Estimated by a model fitted to DFT

Within ML-estimated HSE, the Sc-Fe pair (Sc_Ga–Fe_i) in gallium(III) nitride is found to have a pairing energy ((Sc_Ga–Fe_i)^{+1} from Sc_Ga^{0} + Fe_i^{+1}, energy released on pairing) of 0.24 eV.

Within estimated HSE, the As-Fe pair (As_Ga–Fe_i) in beta-gallia is found to have a pairing energy (n-type limit, EF = Ec, energy released on pairing) of 0.32 eV.

An indium divacancy (V_In–V_In) in cubic indium sesquioxide was studied in ML-predicted HSE, where its pairing energy ((V_In–V_In)^{+1} from V_In^{0} + V_In^{+1}, energy released on pairing) equals 1.43 eV.

The Cd-Fe pair (Cd_Sn–Fe_Sn) in rutile stannic oxide in P42/mnm was studied in ML-predicted HSE, where its pairing energy (p-type limit, EF = Ev, energy released on pairing) equals 0.29 eV.

Se on O's site next to interstitial O in Si2N2O in Cmc21 was studied in ML-estimated HSE, where its pairing energy ((Se_O–O_i)^{-2} from Se_O^{0} + O_i^{-2}, energy released on pairing) equals 0.74 eV.

Within ML-predicted HSE, the La-Zr pair (La_Al–Zr_Al) in aluminium nitride is found to have a pairing energy ((La_Al–Zr_Al)^{-1} from La_Al^{0} + Zr_Al^{-1}, energy released on pairing) of 0.51 eV.

Substitutional P on the Ge site neighboring a vanadium interstitial defect in hexagonal germanium oxide was studied in estimated HSE, where its pairing energy ((P_Ge–vanadium_i)^{+1} from P_Ge^{+1} + vanadium_i^{0}, energy released on pairing) equals 0.83 eV.

The Ga-H pair (Ga_Si–H_i) in low quartz (silicon dioxide) was studied in estimated HSE, where its pairing energy (neutral defects, energy released on pairing) equals 6 eV.

A sulfur-on-oxygen substitution complexed with a potassium-on-zinc substitution in zincite (OZn) was studied in surrogate HSE, where its pairing energy ((K_Zn–S_O)^{-1} from K_Zn^{-1} + S_O^{0}, energy released on pairing) equals -0.1 eV.

The O-H pair (O_Ge–H_i) in germanium was studied in ML-HSE, where its pairing energy (neutral defects, energy released on pairing) equals 2.19 eV.

A zirconium-on-zinc substitution complexed with a boron-on-zinc substitution in zinc-blende SeZn was studied in ML-predicted HSE, where its pairing energy (neutral defects, energy released on pairing) equals 0.39 eV.

Within ML-HSE, the Cd-Si pair (Cd_Hf–Si_Hf) in m-hafnium dioxide is found to have a pairing energy ((Cd_Hf–Si_Hf)^{-3} from Cd_Hf^{-2} + Si_Hf^{-1}, energy released on pairing) of 0.2 eV.

Hf on Zr's site next to Sn on Zr's site in monoclinic ZrO2 in P21/c was studied in ML-estimated HSE, where its pairing energy ((Hf_Zr–Sn_Zr)^{0} from Hf_Zr^{0} + Sn_Zr^{0}, energy released on pairing) equals 0 eV.

The Sc-Si pair (Sc_Sn–Si_Sn) in α-stannous oxide in P4/nmm was studied in ML-predicted HSE, where its pairing energy (EF = Ev + Eg/2, energy released on pairing) equals 0.13 eV.

The Mg-F pair (Mg_C–F_i) in carbon in Fd-3m was studied in surrogate HSE, where its pairing energy (p-type limit, EF = Ev, energy released on pairing) equals 3.48 eV.

Within ML-HSE, the La vacancy neighboring a vanadium interstitial defect in A-lanthanum(III) oxide is found to have a pairing energy (EF = Ev + Eg/2, energy released on pairing) of 3.24 eV.

The In-Li pair (In_Be–Li_Be) in bromellite (beryllia) was studied in ML-predicted HSE, where its pairing energy ((In_Be–Li_Be)^{+1} from In_Be^{+1} + Li_Be^{0}, energy released on pairing) equals 0.22 eV.

The Re-Fe pair (Re_Si–Fe_i) in beta-trisilicon tetranitride was studied in ML-HSE, where its pairing energy ((Re_Si–Fe_i)^{-2} from Re_Si^{-2} + Fe_i^{0}, energy released on pairing) equals 1.53 eV.

Within ML-estimated HSE, the Si-Ta pair (Si_Al–Ta_Al) in α-aluminium oxide is found to have a pairing energy ((Si_Al–Ta_Al)^{+2} from Si_Al^{+1} + Ta_Al^{+1}, energy released on pairing) of -0.25 eV.

Si on Ga's site next to Y on Ga's site in zinc-blende GaP in F-43m was studied in ML-estimated HSE, where its pairing energy (EF = Ev + Eg/2, energy released on pairing) equals 0.11 eV.

Fe on Mo's site next to Re on Mo's site in 2H-MoS2 in P63/mmc was studied in ML-estimated HSE, where its pairing energy (p-type limit, EF = Ev, energy released on pairing) equals -0.09 eV.

Within estimated HSE, Ni on C's site next to interstitial O in 4H-SiC in P63mc is found to have a pairing energy ((Ni_C–O_i)^{-2} from Ni_C^{-2} + O_i^{0}, energy released on pairing) of 1.21 eV.

The Nb-Na pair (Nb_Si–Na_i) in elemental silicon was studied in estimated HSE, where its pairing energy ((Nb_Si–Na_i)^{+2} from Nb_Si^{+1} + Na_i^{+1}, energy released on pairing) equals -0.16 eV.

The Sc-Sc pair (Sc_Al–Sc_La) in rhombohedral perovskite lanthanum aluminum oxide was studied in ML-predicted HSE, where its pairing energy ((Sc_Al–Sc_La)^{0} from Sc_Al^{0} + Sc_La^{0}, energy released on pairing) equals 0.22 eV.

Within ML-estimated HSE, the Cu-O pair (Cu_Hf–O_i) in hafnium zirconate in Pc (an ordered alloy) is found to have a pairing energy ((Cu_Hf–O_i)^{-4} from Cu_Hf^{-2} + O_i^{-2}, energy released on pairing) of 0.16 eV.

The Ge-Mg pair (Ge_Hf–Mg_Si) in hafnium orthosilicate in I41/amd was studied in ML-predicted HSE, where its pairing energy ((Ge_Hf–Mg_Si)^{0} from Ge_Hf^{0} + Mg_Si^{0}, energy released on pairing) equals 1.04 eV.

Within estimated HSE, the Cl-Hf pair (Cl_Te–Hf_Cd) in cadmium(II) telluride is found to have a pairing energy ((Cl_Te–Hf_Cd)^{+3} from Cl_Te^{+1} + Hf_Cd^{+2}, energy released on pairing) of -0.61 eV.

The Lu-vacancy pair (Lu_Ge–V_Ge) in zinc-blende SiGe in F-43m (an ordered alloy) was studied in surrogate HSE, where its pairing energy ((Lu_Ge–V_Ge)^{-2} from Lu_Ge^{-1} + V_Ge^{-1}, energy released on pairing) equals 0.95 eV.

Within surrogate HSE, the Y-Ni pair (Y_W–Ni_i) in 2H-tungsten disulphide is found to have a pairing energy ((Y_W–Ni_i)^{-1} from Y_W^{-1} + Ni_i^{0}, energy released on pairing) of 0.95 eV.

The Lu-S pair (Lu_B–S_N) in h-boron nitride was studied in estimated HSE, where its pairing energy ((Lu_B–S_N)^{+2} from Lu_B^{+1} + S_N^{+1}, energy released on pairing) equals -0.02 eV.

Within surrogate HSE, the Nb-vacancy pair (Nb_Ga–V_As) in gallium(III) arsenide is found to have a pairing energy (n-type limit, EF = Ec, energy released on pairing) of 1.05 eV.

Na on Y's site next to a vacancy of Y in cubic Y2O3 in Ia-3 was studied in estimated HSE, where its pairing energy (n-type limit, EF = Ec, energy released on pairing) equals -1.52 eV.